Machine-learning estimates, not calculations

[ML-predicted r2SCAN meta-GGA] rhombohedral lithium metatantalate (R3c), In_{i} diffusion, q=+1: migration barrier = 1.27 eV
[ML-r2SCAN meta-GGA] ZrN (Fm-3m), Ag migration by the vacancy mechanism, rock-salt, on N's site, paired with a vacancy of N: migration barrier = 3.88 eV
[ML-estimated r2SCAN meta-GGA] GeO2 (P42/mnm), Co migration by the interstitial mechanism, rutile, charge +3: migration barrier = 2.21 eV
[ML-predicted r2SCAN meta-GGA] 4H-carborundum (P63mc), migration of the I_{C}–V_{C} pair, q=-2: migration barrier = 4.33 eV
[surrogate r2SCAN meta-GGA] GaP (F-43m), Co migration by the interstitial mechanism, zinc-blende, charge +1: migration barrier = 0.65 eV
[estimated r2SCAN meta-GGA] NiSi2 (Fm-3m), F migration by the vacancy mechanism, fluorite-type, on Ni's site, paired with a vacancy of Ni: migration barrier = 2.89 eV
[ML-r2SCAN meta-GGA] fcc gold (Fm-3m), migration of the Na_{Au}–V_{Au} pair: migration barrier = 0.9 eV
[estimated r2SCAN meta-GGA] ZnTe (F-43m), S migration by the vacancy mechanism, zinc-blende, on Te's site, paired with a vacancy of Te, charge +1: migration barrier = 1.75 eV
[estimated r2SCAN meta-GGA] bixbyite yttrium sesquioxide (Ia-3), migration of the Hf_{Y}–V_{Y} pair, q=-2: migration barrier = 3.23 eV
[ML-r2SCAN meta-GGA] SiO2 (P3221), Ga migration by the interstitial mechanism, α-quartz, charge -1: migration barrier = 0.67 eV
[ML-predicted r2SCAN meta-GGA] TiO2 (P42/mnm), Ni migration by the interstitial mechanism, rutile, charge +1: migration barrier = 0.49 eV
[ML-estimated HSE06 hybrid DFT] bulk 2H-tungsten(IV) selenide (P63/mmc), B_{i} diffusion, q=-1: migration barrier = 1.29 eV
[estimated r2SCAN meta-GGA] fluorite-type calcium difluoride (Fm-3m), Sb_{i} diffusion, q=+5: migration barrier = 3.03 eV
[surrogate r2SCAN meta-GGA] ZnO (P63mc), Ru migration by the interstitial mechanism, wurtzite, charge +2: migration barrier = 1.43 eV
[estimated r2SCAN meta-GGA] rhombohedral lanthanum aluminium oxide (R-3c), Ga_{i} diffusion, q=+3: migration barrier = 0.93 eV
[estimated r2SCAN meta-GGA] corundum aluminum(III) oxide (R-3c), Sn_{i} diffusion, q=+2: migration barrier = 2.51 eV